These calculated values have been blurred a little, so none is exact

{"formula": "α-aluminum(III) oxide", "sg": "R3̄c, #167", "case": "defect pair of a calcium-for-aluminum substitution and a magnesium-for-aluminum substitution", "xc": "approximate HSE06", "acceptor level (0/-) above E_v [eV]": 0.84}
{"formula": "monoclinic HfO2", "sg": "P21/c", "case": "W on Hf's site next to a vacancy of O", "xc": "approximate HSE06", "triple donor level (3+/2+) above E_v [eV]": 2.96}